# Output of a DFT surrogate for materials that may not exist (not calculations)

[ML-r2SCAN meta-GGA] Ga2Pt5Ni (space group Immm, No. 71): permittivity at 633 nm (ε2) = 29
[ML-r2SCAN meta-GGA] NiTa4B (space group P4/mcc, No. 124): permittivity at 633 nm (ε2) = 26
[ML-r2SCAN meta-GGA] ScHfCuGa (space group F-43m): permittivity at 633 nm (ε2) = 18
[ML-r2SCAN meta-GGA] WTi4S (space group C2/m, No. 12): permittivity at 633 nm (ε2) = 25
[ML-r2SCAN meta-GGA] Th3RhIr2GaSn2 (space group Amm2): permittivity at 633 nm (ε2) = 21
[ML-r2SCAN meta-GGA] Cu2NbPt5 (space group Pbam): permittivity at 633 nm (ε2) = 35
[ML-r2SCAN meta-GGA] Y2Pd4ZnGe3 (space group P-4m2): permittivity at 633 nm (ε2) = 11
[ML-r2SCAN meta-GGA] La2PtAl7 (space group P-4m2): permittivity at 633 nm (ε2) = 28
[ML-r2SCAN meta-GGA] BaRh6SiBi3 (space group P-6m2, No. 187): permittivity at 633 nm (ε2) = 23
[ML-r2SCAN meta-GGA] BiGa5Cd15Zn3Hf8 (space group P3m1, No. 156): permittivity at 633 nm (ε2) = 26
[ML-r2SCAN meta-GGA] Pb4Pd3TiBa2 (space group P-4m2, No. 115): permittivity at 633 nm (ε2) = 14
[ML-r2SCAN meta-GGA] AgTe (space group F-43m, No. 216): permittivity at 633 nm (ε2) = 0
[ML-r2SCAN meta-GGA] CrTi4C3 (space group Pbcm, No. 57): permittivity at 633 nm (ε2) = 19
[ML-r2SCAN meta-GGA] SnIrLa2 (space group Cmcm, No. 63): permittivity at 633 nm (ε2) = 14
[ML-r2SCAN meta-GGA] h-RuHfP: permittivity at 633 nm (ε2) = 20
[ML-r2SCAN meta-GGA] MoBa2 (space group I4/mcm, No. 140): permittivity at 633 nm (ε2) = 15
[ML-r2SCAN meta-GGA] AgSb4Pd16Au (space group Cmm2): permittivity at 633 nm (ε2) = 22
[ML-r2SCAN meta-GGA] IrSrLa4 (space group F-43m, No. 216): permittivity at 633 nm (ε2) = 16
[ML-r2SCAN meta-GGA] Pd6TeSb2 (space group C2/m, No. 12): permittivity at 633 nm (ε2) = 15
[ML-r2SCAN meta-GGA] ZnTiAg4Ga2 (space group P4/mmm): permittivity at 633 nm (ε2) = 24
[ML-r2SCAN meta-GGA] Cr2As (space group P-62m, No. 189): permittivity at 633 nm (ε2) = 15
[ML-r2SCAN meta-GGA] RhRu2AgNiZn (space group P6_3mc, No. 186): permittivity at 633 nm (ε2) = 34
[ML-r2SCAN meta-GGA] RuIr2Zn5TmBa6 (space group Pm, No. 6): permittivity at 633 nm (ε2) = 15
[ML-r2SCAN meta-GGA] ZnScZr2 (space group P4/mmm, No. 123): permittivity at 633 nm (ε2) = 21